Machine-learning estimates.

We ran ML-r2SCAN+rVV10 with HSE06 band edges on Sb incorporated on the Te sublattice in MgZnTe2 [P-3m1, No. 164] (in the growth that favours it most) (remark: further charges may be stable) and found that its defect formation energy at the valence band maximum (q = +1) is 0.92 eV.
We ran ML-r2SCAN with HSE06 band edges on a H interstitial in Ba(BF4)2 [C2/m, No. 12] (in the growth that favours it most) (remark: further charges may be stable) and found that its defect formation energy at the valence band maximum (q = +1) is -3.46 eV.
We ran ML-r2SCAN with HSE06 band edges on Sm on La's site in BaLa2ZnS5 [I4/mcm] (in the growth that favours it most) (remark: further charges may be stable) and found that its defect formation energy at the valence band maximum (q = +1) is 0.22 eV.
We ran ML-r2SCAN+rVV10 with HSE06 band edges on Cu incorporated on the Al sublattice in Al2SbAs [I-42d, No. 122] (in the growth that favours it most) (remark: further charges may be stable) and found that its defect formation energy at the valence band maximum (q = +1) is 1.95 eV.
We ran ML-r2SCAN+rVV10 with HSE06 band edges on a H interstitial in Sr3AlSb3 [Cmce, No. 64] (in the growth that favours it most) (remark: further charges may be stable) and found that its defect formation energy at the valence band maximum (q = +1) is 0.89 eV.
When Cl vacancy in HfNCl [R-3m] (in the growth that favours it most) is calculated with ML-r2SCAN+rVV10 with HSE06 band edges (remark: further charges may be stable), the defect formation energy at the valence band maximum (q = +1) is -1.34 eV.
We ran ML-r2SCAN with HSE06 band edges on a Cd antisite on the Ag site in Ag2CdPbS4 [Pmn21, No. 31] (in the growth that favours it most) (remark: further charges may be stable) and found that its defect formation energy at the valence band maximum (q = +1) is -0.50 eV.
When Tb incorporated on the Sr sublattice in NZP-type SrZr4(PO4)6 (in the growth that favours it most) is calculated with ML-r2SCAN with HSE06 band edges (remark: further charges may be stable), the defect formation energy at the valence band maximum (q = +1) is -2.32 eV.
When Ni incorporated on the Mg sublattice in Mg2ZnSeS2 [Cmc21, No. 36] (in the growth that favours it most) is calculated with ML-r2SCAN with HSE06 band edges (remark: further charges may be stable), the defect formation energy at the valence band maximum (q = +1) is -0.08 eV.
When Cu on In's site in Cu2InAlS4 [I-4] (in the growth that favours it most) is calculated with ML-r2SCAN with HSE06 band edges (remark: further charges may be stable), the defect formation energy at the valence band maximum (q = +1) is 0.51 eV.
When interstitial Lu in Lu3B5O12 [Ia-3d] (in the growth that favours it most) is calculated with ML-r2SCAN with HSE06 band edges (remark: further charges may be stable), the defect formation energy at the valence band maximum (q = +1) is 3.67 eV.
When S on Ca's site in Ca3PbS4 [P21/m] (in the growth that favours it most) is calculated with ML-r2SCAN with HSE06 band edges (remark: further charges may be stable), the defect formation energy at the valence band maximum (q = +1) is 1.86 eV.